Machine-learning estimates for possibly hypothetical materials:

We ran ML-r2SCAN on tetragonal Mg₃Zn₆Cd₂Hg₄S₁₅ in I4̄ and found that its average electron effective mass is 0.203 m_e.
When Rb2SiAs2 in I-42d is calculated with ML-r2SCAN, the average electron effective mass is 0.70 m_e.